# A fitted model's guesses for possibly hypothetical materials (not first-principles results)

At the ML-r²SCAN level, Ni5ZrO10In2 (Pmc21, no. 26) shows an estimated band gap of 0.7 eV.

At the ML-r²SCAN level, a largely disordered WSb/amorphous ZrO2 gate stack, interfacial oxygen 2 nm⁻² (remark: a learned potential made the glass) shows a unrelaxed work of separation of 1.5 J/m².

According to ML-r2SCAN+rVV10 with HSE06 band edges, P63/mmc Nd(0001) on Ibam SiS2(010) (remark: this method failed a lab check; 4f levels left out) has an electron barrier of 1.5 eV.

At the ML-r²SCAN level, the (012) sodium antimonate surface (Pnna, no. 52) shows a surface energy of 1.2 J/m².

According to ML-r2SCAN+U, ZnW4O12 (P1) (remark: without LO-TO splitting) has a highest zone-center phonon frequency of 961 cm⁻¹.

According to ML-r2SCAN+rVV10, the (111) surface of Sc2OsGa (Fm-3m) has a work function of 3.7 eV.

According to ML-r2SCAN+rVV10 on a learned potential's paths, Sr diffusing interstitially in Bi2Sr4Sb (I4/mmm, no. 139) (ion charge: 2, path: the easiest) has a migration barrier of 0.5 eV.

At the ML-r2SCAN+rVV10 level, PbPd3K2Se6 (P212121, no. 19) shows a shear modulus of 12 GPa.

At the ML-r2SCAN+U level, Ba6Fe2MnHfNb2O18 (I4/mmm) shows a shear modulus of 94 GPa.

According to ML-r²SCAN, the (101) Ir2HfY surface (P4/mmm, no. 123) has a surface energy of 1.7 J/m².

At the ML model of a dielectric-dependent hybrid with spin–orbit coupling level, a K0.5Na0.5SbO3/PbTi0.5Ge0.5O3 heterostructure (substrate: KNbO3(001)) (remark: this method failed a lab check) shows a hole barrier from the first layer into the second of -1.5 eV.

At the ML-r2SCAN+U level, TiZrO3 (Pbca, no. 61) shows a hole mass of 6 m_e.

According to an ML model of the study of adsorption in HSE06+D4 (starting from r2SCAN's structures), the (112) Ag2PtMg8 surface (C2/m, no. 12) has an adsorption energy of H by HSE06+D4 of -0.3 eV.

According to ML-r²SCAN, the (101) GaIn3B4P8 surface (I-42d, no. 122) has a surface energy of 1.1 J/m².

At the ML-r2SCAN+rVV10 level, Al2TlNaTe4 (I-4, no. 82) shows an estimated band gap of 1.9 eV.

According to ML-r2SCAN+rVV10, LaCaSe2 (P63/mmc, no. 194) has a plasma frequency of 3.0 eV.

At the ML-HSE06 with spin–orbit coupling level, an In0.1875Al0.75Ga0.0625Sb/Ga0.625Al0.375Sb heterostructure (substrate: In0.5Al0.5As(110)) (remark: this method failed a lab check) shows an electron barrier from the first layer into the second of 0.2 eV.

At the ML-r²SCAN level, the (041) surface of RbPtSn2 (Cmcm) shows a work function of 3.1 eV.

According to ML-HSE06 with spin–orbit coupling, an In0.5Ga0.5As0.8125P0.1875/In0.5Al0.375Ga0.125As heterostructure (substrate: InAs0.5625P0.4375(001)) (remark: this method failed a lab check) has a hole barrier from the first layer into the second of 0.2 eV.

At the ML-r2SCAN+rVV10 level, a-Ta2O5-P2O5-SiO2 (25.8 mol% Ta2O5 and 25.8 mol% P2O5, balance SiO2) (remark: a learned potential made the glass) shows a formation energy of -2.7 eV/atom.

According to ML-r²SCAN, a dilute Si dopant in rhodium (Fm-3m, no. 225) has a heat of solution from its element of -1.6 eV.

At the ML-r²SCAN level, La2B2C3 (C2/m, no. 12) shows a formation energy of -0.4 eV per atom.

According to ML-r²SCAN, the (0001) Nb3Zr6C2N7 surface (R-3m, no. 166) has a work function of 5.5 eV.

At the ML-r²SCAN level, PtPd2IrGa2Sr2 (R-3m, no. 166) shows an estimated band gap of 0.0 eV.